To the reader: each result here is what a machine-learned model estimates the named functional would give, not a calculation or measurement. Some random noise has been added.

The ML-predicted HSE06 hybrid DFT result for the pairing energy (neutral defects, energy released on pairing) of a vacancy of Ce next to Re on Ce's site in ceria (CeO2) (Fm-3m) is 1.2 eV.
System: a vanadium interstitial defect paired with Bi at the As position in CuAu-I ordered In0.5Ga0.5As (ordered arrangement of the alloy atoms); functional: ML-predicted HSE06 hybrid DFT; binding energy (positive if they attract) (between neutral defects): 0.46 eV.
Method: ML-predicted HSE06 hybrid DFT; property: pair binding strength (energy by which the neutral pair lies below its separate neutral constituents); structure: substitutional P on the Se site and the Re_Mo substitutional defect side by side in MoSe₂ monolayer; value: 1.1 eV.
The ML-predicted HSE06 hybrid DFT number for the complex binding energy (positive = bound) for neutral defects of a vacancy of Zn next to Ta on Zn's site in ZnTe (F-43m) is about 3.0 eV.
